crystal & space group & functional & IP [eV] \\
\hline
(010)-oriented Ge4 Rh2 S6 Sr1 surface & Pbca, No. 61 & ML-r²SCAN & 2.5 \\